| crystal | method | result |
|---|---|---|
| 6H SiC(10-10) on F-43m ZnSe(110) | ML-r²SCAN+rVV10 with HSE06 band edges | ΔE_v (SiC relative to ZnSe) -0.19 eV |
| Fm-3m BaS(100) on P-4m2 AlInP2(100) [zincblende (110)] | ML-r²SCAN+rVV10 with HSE06 band edges | ΔE_v (BaS relative to AlInP₂) -1.03 eV |
| hexagonal MoSe₂(0001) deposited on hexagonal SrIn₂P₂(0001) | ML-r²SCAN+rVV10 with HSE06 band edges | ΔE_v (MoSe₂ relative to SrIn₂P₂) -0.61 eV |
| hexagonal MnTe(0001) deposited on trigonal SiO₂(10-11), lattice match 2 | ML-r²SCAN+rVV10 with HSE06 band edges | ΔE_v (MnTe relative to SiO₂) 4.48 eV |
| cubic LiF(100) deposited on cubic Cu₂O(110), lattice match 3 | ML-r²SCAN+rVV10 with HSE06 band edges | ΔE_v (LiF relative to Cu₂O) -5.17 eV |
| cubic Cs₂TeCl₆(110) deposited on cubic ZnS(110) | ML-r²SCAN+rVV10 with HSE06 band edges | ΔE_v (Cs₂TeCl₆ relative to ZnS) -1.19 eV |
| monoclinic Y₂GeO₅(20-1) deposited on hexagonal MoTe₂(0001) | ML-r²SCAN+rVV10 with HSE06 band edges | ΔE_v (Y₂GeO₅ relative to MoTe₂) -2.37 eV |
| Immm Rb2PtS2(011) on P63/mmc MoTe2(0001) | ML-r²SCAN+rVV10 with HSE06 band edges | ΔE_v (Rb₂PtS₂ relative to MoTe₂) 0.45 eV |